Approximate values from a learned model for real and hypothetical materials (not calculations).

| crystal | space group | case | method | remark | result |
|---|---|---|---|---|---|
| InAlNiIr | F-43m | - | ML-r²SCAN | - | daylight transmittance of a 10 nm film 38.1 % |
| BiHfPZr | P6$_{3}$mc | - | ML-r²SCAN | - | density of states at the Fermi energy including spin-orbit interaction 0.229 per eV per atom |
| NbAu4 | I4/m | neutral Au vacancy, Au-rich | ML-r²SCAN | - | unrelaxed formation energy E$_{f}$ 1.06 eV |
| Sr5(AsO4)3Br | P63/m | - | ML-r²SCAN | - | maximum ω$_{LO}$(Γ) 873 cm⁻¹ |
| Bi$_{2}$HgTe$_{4}$ | R-3m | - | ML-r²SCAN | - | hole effective mass in the ab plane 0.32 m_0 |
| LuTaFe2O7 | P-1 | - | ML-r²SCAN and PBEsol | - | n$_{max}$ − n$_{min}$ 0.108 |
| Ir$_{4}$NbRh$_{3}$Y$_{2}$ | P-4m2 | - | ML-r²SCAN | - | predicted E$_{g}$ (with SOC) 0.00 eV |
| AlIn$_{2}$LaZn$_{4}$ | R-3m | - | ML-r²SCAN | - | fraction of incident sunlight absorbed by an opaque specimen 28.8 % |
| α-Pt$_{2}$Si (112) on top of orthorhombic KAuO$_{2}$ (001) | - | - | ML-r²SCAN+rVV10 with HSE06 band edges | this method failed a lab check | p-type Schottky barrier 0.75 eV |
| LaYCrO6 | P4/nmm | - | ML-r²SCAN | - | effective electron mass in the c direction 4.4 m_0 |
| Mn$_{3}$H$_{5}$C$_{12}$N$_{11}$O$_{6}$ | Pc | - | ML-r²SCAN+rVV10 | - | ΔE to next VB (same spin) 0.010 eV |
| LiMo$_{4}$O$_{8}$Rh | P-31c | - | ML-r²SCAN+U | - | D$_{calc}$ 6.43 g/cm^3 |